Note: every value here is a machine-learned estimate of the named method's result; none was calculated or measured. Some random noise has been added.

In this work, the pair binding energy for neutral defects (positive = bound) for Sc on Si's site next to Zr on Si's site in diamond cubic Si (Fd-3m) at the ML-predicted DFT-HSE06 level is 2.2 eV.
The ML-predicted r2SCAN+rVV10 relaxed separation work for In(101)/rock salt-structured HfN(001) with Cl at 1.00 monolayer coverage between film and substrate (remark: this method has passed no lab check, and failed one on pairs that react) is 1.2 J m⁻².
According to ML-predicted DFT-HSE06, the binding energy (positive if they attract) (between neutral defects) for hafnium at an interstitial site neighboring a substitutional copper impurity in diamond cubic silicon equals 2.5 eV.
System: ζ-Fe2N-structured V2C(111) covered first with S at 3/4 monolayer coverage and then with W(110) (remark: this method has passed no lab check, and failed one on pairs that react); functional: ML-predicted r2SCAN+rVV10; work of separation: about 2.0 J m⁻².
Applied to Ti(0001) on VSi-terminated A15-structured V3Si(001) with O impurities at 8.3e14 cm⁻² between them (remark: not checked against measurements), ML-predicted DFT-r2SCAN gives the interfacial work of separation (both surfaces relaxed, impurity retained by the one that binds it more strongly) as about 2.6 J m⁻².
Result for a substitutional Bi atom at the Si(111) face beneath a layer of NbCr2 (relaxed from COD 1524739) (remark: an idealized interface), ML-predicted DFT-r2SCAN level, interfacial segregation energy (energy at the preferred interface site, taking the semiconductor interior as zero): -1.1 eV.
We consider a tantalum–germanium defect pair (Taᵢ–Ge_Si) in zinc-blende silicon carbide, for which the ML-predicted DFT-HSE06 Eb (neutral defects, energy cost of separating the pair) is 0.6 eV.
Question: For Sb at a site normally held by Si at the boundary between Si(001) and a film of LaGe (remark: an idealized interface), what is the interfacial dopant segregation energy in ML-predicted DFT-r2SCAN? Answer: -1.64 eV.
ML-predicted DFT-HSE06 predicts the association energy (energy cost of separating the pair) for neutral defects for F on O's site next to interstitial B in hexagonal La2O3 (P-3m1) to be 0.8 eV.
This section concerns the TiN(001)/B-type pentoxide-structured Nb2O5(111) stack with an amount of B equivalent to 0.23 ML between the layers (remark: not checked against measurements), whose work of separation in ML-predicted DFT-r2SCAN is 1.26 J m⁻².
Question: For an interface between Ni2Si and Ge(001) containing substitutional Bi on the Ge site (remark: an idealized interface), what is the best-site segregation energy in ML-predicted DFT-r2SCAN? Answer: -1.4 eV.
Modelling W(110) on Ti-terminated Mn5Si3-structured Ti5Si3(0001) with Cl at a dose of 3.1e14 cm^-2 between them (remark: not checked against measurements) with ML-predicted DFT-r2SCAN, one finds that the relaxed work of separation is 1.86 J m⁻².
Here the binding energy for neutral defects (positive = bound) for Br on the Sb site next to the Cu interstitial ($\mathrm{Br_{Sb}}$–$\mathrm{Cu_{i}}$) in gallium(III) antimonide is given by ML-predicted DFT-HSE06 as 0.68 eV.
